Properties predicted by machine learning

compound; symmetry; method; remark; result
SrZr0.25Sn0.75O3–Ba0.5Pb0.5ZrO3 heterointerface on a (001) PbSnO3 substrate; -; an ML model of a dielectric-dependent hybrid + SOC; this method failed a lab check; electron barrier from the first layer into the second -0.03 eV
BaAl3Cd3Ag3Te10; P-4; ML-r2SCAN+rVV10; -; hole mass 0.74 m_e